ML estimates for materials that may not exist (not simulated directly)

With ML-DFT-HSE06, we obtain for a vanadium-on-Mg substitution in MgB2C2 (Cmce) (remark: further charges may be stable) a (+1/0) level relative to the valence band maximum of 0.22 eV. With ML-DFT-r2SCAN, we obtain for SrGa2Sn4 (Cmmm) a plasma frequency ωp of 5.78 eV. With an ML model of the study of adsorption in HSE06+D4 (starting from r2SCAN's structures), we obtain for a (112)-oriented surface of tricalcium aluminate (I4/mmm) an adsorption energy of fluorine from HSE06 with the D4 dispersion correction of -0.69 eV. With ML-r2SCAN+rVV10, we obtain for AuIr4 (Ccce) a K0 of 303 GPa.